Properties predicted by machine learning for real and hypothetical materials (not first-principles results)

We ran ML-r2SCAN on a film of Lu5Si3 on Si(111), with interfacial Ga and found that its interface energy is 0.56 J/m².
We ran ML-r2SCAN on RuB2 on AlN(000-1) and found that its interface energy is 2.29 J/m².